Machine-learning estimates, not calculations

formula & symmetry & system & method & remark & result \\
\hline
3C-SiC & F-43m & B on Si's site next to Zn on Si's site & estimated DFT-HSE06 & shallow levels aren't counted & transition level above valence band (0/-1) 0.5 eV \\
ferroelectric orthorhombic HfO$_2$ & - & complex of a Cu substitutional on Hf and a Nb substitutional on Hf & estimated DFT-HSE06 & shallow levels aren't counted & transition level above valence band (-3/-4) 5.02 eV \\
sapphire (Al$_2$O$_3$) & - & complex of a K substitutional on Al and interstitial Mn & surrogate DFT-HSE06 & shallow levels aren't counted & transition level above valence band (-1/-2) 6.39 eV \\
α-quartz SiO$_2$ & - & complex of an Y substitutional on Si and interstitial O & ML-DFT-HSE06 & shallow levels aren't counted & transition level above valence band (0/-1) 2.98 eV \\